Machine-learning estimates, not calculations

crystal  method  remark  work of separation [J/m²]
Fm-3m Al(110) on P42/nmc ZrO2(001)  surrogate r2SCAN+rVV10  this method failed a lab check: work of separation  1.12
BiAlO3(11-20)/tellurium(10-10) interface  surrogate r2SCAN+rVV10  -  0.28
P6/mmm YSi2(10-10) on I4/mmm La2O2Te(101)  surrogate r2SCAN+rVV10  this method failed a lab check: work of separation  0.6
HfIr3(110)/magnesium fluoride (101) interface  surrogate r2SCAN+rVV10  this method failed a lab check: work of separation  1.06
tin(110)/1T'-MoTe2(001) interface  surrogate r2SCAN+rVV10  -  0.46
platinum diselenide (0001)/Nb3B2(110) interface  surrogate r2SCAN+rVV10  -  2.47
PdGa(110)/strontium polonide (100) interface  surrogate r2SCAN+rVV10  this method failed a lab check: work of separation  1.13
Fm-3m Cu(100) on P42/n Nb3Si(110)  surrogate r2SCAN+rVV10  -  4.07
I4/mmm NbPd3(001) on F-43m GaSb(100)  surrogate r2SCAN+rVV10  this method failed a lab check: work of separation  2.77
LiPb(01-12)/tungsten mononitride (10-10) interface  surrogate r2SCAN+rVV10  -  1.13
Fm-3m Pd(111) on F-43m GaN(111)A  surrogate r2SCAN+rVV10  this method failed a lab check: work of separation  3.76
neodymium gallate (100)/hafnium oxide (010) [Pbca] interface  surrogate r2SCAN+rVV10  -  2.63
rhombohedral alumina(0001)/Ba2PCl(0001) interface  surrogate r2SCAN+rVV10  -  0.73
cubic copper(I) iodide (110)/strontium fluoride (110) interface  surrogate r2SCAN+rVV10  -  0.36
zirconium monosilicide (010)/Hf2Te(001) interface  surrogate r2SCAN+rVV10  -  1.55
Pnma IrSi(101) on F-43m ScNiBi(110)  surrogate r2SCAN+rVV10  this method failed a lab check: work of separation  2.53